Estimated by a model fitted to DFT

* ScPt3(110)/Sb2S3(100) interface: ML-r2SCAN+rVV10 (remark: this method failed a lab check: work of separation) interfacial work of separation 1.8 J/m²